{"formula": "Sn(100) deposited on V-terminated V2AlC(0001) (211 MAX structure)", "xc": "ML-r2SCAN+rVV10", "remark": "this method failed a lab check", "work of separation [J/m²]": 3.4}
{"formula": "In(101) deposited on K-terminated KMgF3(001) (cubic perovskite structure)", "xc": "ML-r2SCAN+rVV10", "remark": "this method failed a lab check", "work of separation [J/m²]": 0.2}
{"formula": "Pb(111) deposited on Mo2N(100) (anti-anatase structure)", "xc": "ML-r2SCAN+rVV10", "remark": "this method failed a lab check", "work of separation [J/m²]": 1.8}
{"formula": "Ag(111) deposited on Nb2C(0001) (anti-CdI2 structure)", "xc": "ML-r2SCAN+rVV10", "remark": "this method failed a lab check", "work of separation [J/m²]": 3.2}
{"formula": "Os(0001) deposited on LaInO3(100) (orthorhombic perovskite structure)", "xc": "ML-r2SCAN+rVV10", "remark": "this method failed a lab check", "work of separation [J/m²]": 2.1}
{"formula": "Ir(111) deposited on B-terminated Mo2B(001) (CuAl2 structure)", "xc": "ML-r2SCAN+rVV10", "remark": "this method failed a lab check", "work of separation [J/m²]": 5.0}
{"formula": "Cd(0001) deposited on O-terminated PdCoO2(0001) (delafossite structure)", "xc": "ML-r2SCAN+rVV10", "remark": "this method failed a lab check", "work of separation [J/m²]": 2.2}
{"formula": "Bi(0001) on La-ended La2SiO5(010) (X1 oxyorthosilicate structure)", "xc": "ML-r2SCAN+rVV10", "remark": "this method failed a lab check", "work of separation [J/m²]": 0.4}
{"formula": "Nb(110) deposited on YTaO4(−111) (M′-fergusonite structure)", "xc": "ML-r2SCAN+rVV10", "remark": "this method failed a lab check", "work of separation [J/m²]": 1.8}
{"formula": "Pt3Sn(111) deposited on ZnO(10−10) (wurtzite structure)", "xc": "ML-r2SCAN+rVV10", "remark": "this method failed a lab check", "work of separation [J/m²]": 1.6}
{"formula": "V(110) deposited on Al-terminated Nb2AlC(0001) (211 MAX structure)", "xc": "ML-r2SCAN+rVV10", "remark": "this method failed a lab check", "work of separation [J/m²]": 4.3}
{"formula": "Tl(0001) deposited on LiCl(110) (rock salt structure)", "xc": "ML-r2SCAN+rVV10", "remark": "this method failed a lab check", "work of separation [J/m²]": 0.3}